1. monoclinic Mg<sub>2</sub>Sb<sub>2</sub>S<sub>5</sub> [C2/m]: ML-r²SCAN+rVV10 cohesive energy E<sub>c</sub> including the spin-orbit interaction 3.56 eV per atom
2. monoclinic TlAgPuBr<sub>6</sub> [C2]: ML-r²SCAN+rVV10 cohesive energy E<sub>c</sub> including the spin-orbit interaction 2.95 eV per atom
3. tetragonal La<sub>15</sub>Tc<sub>2</sub>Sb<sub>6</sub>Se<sub>3</sub>N<sub>5</sub> [P4/mmm]: ML-r²SCAN+rVV10 cohesive energy E<sub>c</sub> including the spin-orbit interaction 5.51 eV per atom
4. orthorhombic Hf<sub>7</sub>Sc<sub>3</sub>FeSi<sub>6</sub>B<sub>4</sub> [Cmmm]: ML-DFT (r2SCAN) cohesive energy E<sub>c</sub> including the spin-orbit interaction 6.14 eV per atom
5. rhombohedral AcH<sub>3</sub>F<sub>6</sub> [R3m]: ML-DFT (r2SCAN) cohesive energy E<sub>c</sub> including the spin-orbit interaction 4.37 eV per atom
6. tetragonal La<sub>2</sub>PtAu<sub>3</sub>Ga<sub>4</sub> [P-4m2]: ML-DFT (r2SCAN) cohesive energy E<sub>c</sub> including the spin-orbit interaction 4.30 eV per atom
7. orthorhombic Sc<sub>2</sub>AuSi<sub>2</sub> [Immm]: ML-DFT (r2SCAN) cohesive energy E<sub>c</sub> including the spin-orbit interaction 4.98 eV per atom
8. monoclinic Hf<sub>2</sub>ScCoMoP<sub>2</sub> [P2<sub>1</sub>/m]: ML-DFT (r2SCAN) cohesive energy E<sub>c</sub> including the spin-orbit interaction 5.77 eV per atom
9. rhombohedral Sr<sub>6</sub>Li<sub>3</sub>V<sub>3</sub>Ni<sub>5</sub>O<sub>22</sub> [R3m]: ML-DFT (r2SCAN) cohesive energy E<sub>c</sub> including the spin-orbit interaction 5.31 eV per atom
10. tetragonal La<sub>2</sub>Pt<sub>3</sub>AgGa<sub>4</sub> [P-4m2]: ML-DFT (r2SCAN) cohesive energy E<sub>c</sub> including the spin-orbit interaction 4.64 eV per atom
11. TiPd2Mg2 [P21/m]: ML-DFT (r2SCAN) cohesive energy E<sub>c</sub> including the spin-orbit interaction 3.79 eV per atom
12. Al3Bi3Sb3As [R-3m]: ML-r²SCAN+rVV10 cohesive energy E<sub>c</sub> including the spin-orbit interaction 2.89 eV per atom
13. Ra2YTaO6 [Fm-3m]: ML-DFT (r2SCAN) cohesive energy E<sub>c</sub> including the spin-orbit interaction 6.54 eV per atom
14. LaPd6Si3 [P63mc]: ML-DFT (r2SCAN) cohesive energy E<sub>c</sub> including the spin-orbit interaction 5.02 eV per atom
15. orthorhombic AcSc<sub>7</sub>Cd<sub>2</sub>In<sub>14</sub>Ni<sub>7</sub> [Cmcm]: ML-DFT (r2SCAN) cohesive energy E<sub>c</sub> including the spin-orbit interaction 3.61 eV per atom
16. tetragonal MgRe<sub>7</sub>SiPIr<sub>3</sub> [I4mm]: ML-DFT (r2SCAN) cohesive energy E<sub>c</sub> including the spin-orbit interaction 6.32 eV per atom
17. monoclinic OIr<sub>6</sub>W<sub>3</sub> [P2<sub>1</sub>/m]: ML-DFT (r2SCAN) cohesive energy E<sub>c</sub> including the spin-orbit interaction 6.90 eV per atom
18. Sc2IrAl8 [P4/mmm]: ML-DFT (r2SCAN) cohesive energy E<sub>c</sub> including the spin-orbit interaction 4.52 eV per atom
19. orthorhombic BaMg<sub>5</sub>Ag<sub>2</sub> [Immm]: ML-DFT (r2SCAN) cohesive energy E<sub>c</sub> including the spin-orbit interaction 2.18 eV per atom
20. trigonal K<sub>3</sub>RbNa<sub>2</sub>Os<sub>3</sub>Cl<sub>18</sub> [P3]: ML-r²SCAN+rVV10 cohesive energy E<sub>c</sub> including the spin-orbit interaction 3.38 eV per atom
21. cubic Li<sub>2</sub>PmTl [Fm-3m]: ML-r²SCAN+rVV10 cohesive energy E<sub>c</sub> including the spin-orbit interaction 2.75 eV per atom
22. FeNb5O14 [P-1]: ML-DFT (r2SCAN) cohesive energy E<sub>c</sub> including the spin-orbit interaction 6.55 eV per atom
23. trigonal SrLa<sub>42</sub>MgCu<sub>14</sub>Au<sub>7</sub> [P-3m1]: ML-DFT (r2SCAN) cohesive energy E<sub>c</sub> including the spin-orbit interaction 3.99 eV per atom
24. tetragonal TbTi2Sn2 [I4/mmm, no. 139]: ML-DFT (r2SCAN) cohesive energy E<sub>c</sub> including the spin-orbit interaction 4.41 eV per atom
25. orthorhombic TlAsTe [Pca2<sub>1</sub>]: ML-DFT (r2SCAN) cohesive energy E<sub>c</sub> including the spin-orbit interaction 2.26 eV per atom
26. Fe3V2Zn3 [Immm]: ML-DFT (r2SCAN) cohesive energy E<sub>c</sub> including the spin-orbit interaction 3.49 eV per atom
27. orthorhombic Ca<sub>3</sub>Mg<sub>13</sub>Pd<sub>2</sub>Au<sub>6</sub> [Immm]: ML-DFT (r2SCAN) cohesive energy E<sub>c</sub> including the spin-orbit interaction 2.97 eV per atom
28. monoclinic HfAlCu<sub>3</sub>Ag<sub>6</sub>Pd [Pm]: ML-DFT (r2SCAN) cohesive energy E<sub>c</sub> including the spin-orbit interaction 3.67 eV per atom
29. tetragonal Zr<sub>2</sub>Pt<sub>3</sub>Ga<sub>4</sub>Sn [P-4m2]: ML-DFT (r2SCAN) cohesive energy E<sub>c</sub> including the spin-orbit interaction 4.79 eV per atom
30. Cu4ZnSnSb2 [I4/mmm]: ML-DFT (r2SCAN) cohesive energy E<sub>c</sub> including the spin-orbit interaction 3.04 eV per atom
31. Ba2Zn6Ge3 [P-62m]: ML-DFT (r2SCAN) cohesive energy E<sub>c</sub> including the spin-orbit interaction 2.53 eV per atom
32. Pd8Rh2Sn [C2/m]: ML-DFT (r2SCAN) cohesive energy E<sub>c</sub> including the spin-orbit interaction 4.37 eV per atom